Output of a DFT surrogate for known or invented materials (not first-principles results):

[ML-DFT-HSE06] monoclinic V₂Ho₅O₁₂ (space group C2/m), holmium-site zirconium (Zr_Ho) (remark: further charges may be stable; 4f levels left out): acceptor ionization energy (0/-1) = 2.67 eV
[an ML model of an optimally tuned hybrid with spin-orbit coupling] triclinic Hf₃Y₄O₁₂ (space group P-1): predicted band gap Eg = 6.98 eV
[ML-r2SCAN+rVV10 on a learned potential's paths] orthorhombic AuNaS (space group Ccc2), interstitial sulfur diffusion, path: the easiest: diffusion energy barrier = 0.48 eV
[ML-DFT-r2SCAN] monoclinic Tl₂In₄O₉(100) surface (space group C2/m): ionization potential = 6.43 eV
[ML-r2SCAN+rVV10] amorphous aluminum zirconium magnesium oxide (Zr/(Al+Zr+Mg) = 0.34, Mg/(Al+Zr+Mg) = 0.14) (remark: a learned potential made the glass): formation energy relative to the pure elements = -3.36 eV atom⁻¹
[ML-DFT-r2SCAN] rhombohedral SrV₂O₁₁P₂ (space group R-3m): hole eff. mass = 2.77 m₀
[ML-DFT-HSE06] monoclinic K₄GeTe₆ (space group P2₁/c): predicted band gap Eg = 1.46 eV
[ML-r2SCAN+rVV10] RaAg2SnSe4 (space group I222), (010) surface, from the bulk band edges: ionization potential = 4.83 eV
[ML-DFT-r2SCAN] CsAgHfSe3 (space group P21/m), (011) surface: ionization potential = 3.35 eV
[ML-DFT-r2SCAN] GaTiSbO6 (space group P42nm), (100) surface, from the bulk band edges: ionization potential = 8.26 eV
[ML-r2SCAN+rVV10 with HSE06 band edges] gallium(010)/tantalum(V) nitride (110) stack: n-SBH = 0.27 eV
[ML-DFT-r2SCAN] orthorhombic AlIn₂As₃ (space group Cmc2₁): K0 = 63 GPa
[ML-GW (G₀W₀@r2SCAN)] tetragonal In₄ZnNa₆GeTe₁₀ (space group I-4): predicted band gap Eg = 1.75 eV
[ML-r2SCAN+rVV10] monoclinic SnPaK₂Se₄ (space group P2/m): hole eff. mass = 2.28 m₀
[ML-r2SCAN with HSE06's shift] amorphous aluminum zirconium tellurium oxide (Zr/(Al+Zr+Te) = 0.29, Te/(Al+Zr+Te) = 0.25) (remark: a learned potential made the glass; this method failed a lab check): predicted Tauc optical gap = 4.28 eV
[ML-DFT-r2SCAN] cubic MgCl₂ (space group Pa-3): electron effective mass m* = 0.38 m₀